Estimates from a network trained on simulations for known or invented materials (not simulated directly).

| Crystal | Method | Remark | Formation energy [eV/atom] |
|---|---|---|---|
| amorphous gallium-germanium-tellurium-selenium (11 at.% Ga, 11 at.% Ge, 5 at.% Te and 73 at.% Se) | ML-r²SCAN+D3 | a learned potential made the glass | -0.17 |
| amorphous germanium-tellurium-selenium (34 at.% Ge, 13 at.% Te and 53 at.% Se) | ML-r²SCAN+D3 | a learned potential made the glass | -0.13 |
| amorphous As8Ga11Te81 | ML-r²SCAN+D3 | a learned potential made the glass | 0.01 |
| amorphous gallium-arsenic-antimony-selenium (9 at.% Ga, 30 at.% As, 57 at.% Sb and 4 at.% Se) | ML-r²SCAN+D3 | a learned potential made the glass | -0.06 |